Surrogate-model predictions

{"formula": "MgAu(110)/Fe₃Al(100) interface", "xc": "ML-r2SCAN+rVV10", "ideal work of separation (W_sep) [J/m²]": 2.43}